Estimates, from a fitted model

Columns: ML-estimated static permittivity; ML-estimated average atomic volume [Å³]; ML-estimated hardness [HV]; ML-estimated bulk modulus [gigapascals]
HTl, 19 19.1 58 19.0
orthorhombic cadmium platinum oxide CdPtO3 (Pnma), 16 11.4 800 199
Sr2MgTeO6, 14 12.4 900 140
BiNbCu0.0017Ni0.0053V0.006O4.022, 50 13.6 470 95
rubidium iron oxide Rb3FeO3, 10 20 180 40.5
Zr3SnO8, 22 11.5 1000 192
calcium tungsten molybdenum oxide CaW0.98Mo0.02O4, 11 12.9 400 83
PbTe0.42F0.58, 60 25 100 44.9
Na0.5Ag1.5MoO4, 9 13.9 250 65
ruthenium scandium bromide Ru0.9Sc0.1Br3, 6.2 28 150 14.9
hexagonal scandium aluminum nitride Sc0.13Al0.87N (P63mc), 12 10.8 1600 186
LiTaZnO4, 15 11.1 775 121
Fe2.89Si0.11O4, 22 10.2 797 184
Ba2InNbW0.0006Mo0.0194O6.06, 31 14.2 900 151
Sr3Sc2O5Se, 18 16.4 542 99
lead titanium hafnium oxide PbTi0.47Hf0.53O3, 360 13.5 500 102
scandium aluminum ytterbium oxide ScAl3Yb4O12, 18 11.1 1300 185
rhombohedral BeIn4Sb4O (R3m), 18 28 300 54
AlF6Fe, 6.5 11.8 490 29.5
triclinic MgH2WO5 (P-1), 7.1 11.2 430 54
NaScAs2H2O8, 9 12.1 390 57
barium holmium tantalum oxide Ba3HoTa3O12, 28 14.4 800 122
zinc antimonide ZnSb2, 20 30 280 44.8
LiNbEu0.0032In0.0288O3, 41 10.6 658 122
Hf3GeO8, 19 10.8 1200 235
Cs3Gd3P4O16, 9 16.2 500 55
Ba2InNbLa0.0353Pr0.0007O6.054, 30 14.3 900 149
Li2Si2Sn2S7, 18 22 170 28.2
Al0.77In0.23N, 10 11.4 1400 183
Ba4LaB3S10, 12 25 250 37.6
strontium europium tantalum oxide Sr3EuTa3O12, 29 13.7 900 139
Ca4FeB3O10, 11 11.5 662 108